Approximate values from a learned model.

Compound  Space group  Case  Method  Remark  Result
crystalline Mo3Ti on amorphous Al2O3  -  -  ML-r2SCAN  a learned potential made the glass  unrelaxed work of adhesion 2.7 J m-2
Cr4PoGeO16  P1  -  ML-r2SCAN+rVV10  -  modulus of elasticity in shear 20 GPa
CNSe2F5 (1-10)  P-1  -  ML-r2SCAN+rVV10  -  surface energy 0.1 J m-2
MgZnSn2As4  I-4  -  ML-r2SCAN  -  r2SCAN-calculated ε_inf 12
monolayer GeSe on AuIn2(111)  -  -  ML-r2SCAN+rVV10  -  rigid work of separation 0.6 J m-2
Ti4GaMo2Pt2C2  Pmmm  -  ML-LDA  -  bulk modulus K 234 GPa
P42/nmc Nb4O5(100) on I23 Bi12SiO20(100)  -  -  ML-r2SCAN+rVV10  this method failed a lab check  ideal work of separation (W_sep) 2.9 J m-2
tungsten carbide-structured MoC(10−11) with a Ba(110) overlayer  -  -  ML-r2SCAN+rVV10  this method failed a lab check  separation work 1.8 J m-2
Ba6Ca6Ge9Pb2S32  R-3m  -  ML-DD-r2SCANH with spin-orbit coupling  -  predicted band gap E_g 3.5 eV
Te3As8Se3O6  P21/c  -  ML-r2SCAN+rVV10  -  predicted band gap E_g 1.0 eV
Na2H2P2O6·6H2O  C2/c  -  ML-r2SCAN+rVV10  -  electron effective mass 0.7 m₀
kesterite Cu2ZnSnS4(100) covered by tetragonal BiOF(001), fit 2  -  -  ML-r2SCAN+rVV10 with HSE06 band edges  -  valence-band edge of the film above that of the substrate -2.1 eV
TlAgTe  Pnma  C on the Te site (C_Te), in the growth that favours it most  ML-r2SCAN+rVV10 with HSE06 band edges  further charges may be stable  energy of defect formation with the Fermi level at the gap centre 4.8 eV
YSc2In3 (112)  P4/mmm  -  ML-r2SCAN  -  electron work function 3.7 eV
tetragonal CdZnTe2(100) [zincblende (110)] covered by rhombohedral CuAlO2(01-12)  -  -  ML-r2SCAN+rVV10 with HSE06 band edges  -  valence-band edge of the film above that of the substrate -0.8 eV
LiLa2RuO6  P21/c  -  ML-PBEsol  -  E_form -2.5 eV atom⁻¹
Ge–HgMgS (31.25% Hg) heterointerface on a (001) In0.375Al0.625As substrate  -  -  ML-HSE06 with spin–orbit coupling  this method failed a lab check  valence-band edge of the first layer above that of the second layer 2.1 eV
S4AuAs3  Cmcm  -  ML-r2SCAN+rVV10  -  E_form -0.1 eV atom⁻¹
SbBrO5  C2/c  -  ML-r2SCAN  -  orientation-averaged linear expansion coefficient α(300 K) 13 10⁻⁶/K
C4H5DyN2O7S  P21/c  -  ML-r2SCAN+rVV10  -  modulus of elasticity in shear 20 GPa
V4MoRu3  Pmmm  -  ML-r2SCAN  -  modulus of elasticity in shear 111 GPa
Ti3Ga (100)  P42/n  -  ML-r2SCAN  -  electron work function 3.9 eV
PtBi2 on a Ge(001) substrate  -  -  ML-r2SCAN  -  γ_int 0.7 J m-2
In0.4375Ga0.5625As0.6875Sb0.3125–InAs heterointerface on a (001) InP substrate  -  -  ML-HSE06 with spin–orbit coupling  this method failed a lab check  conduction-band edge of the second layer above that of the first layer -0.3 eV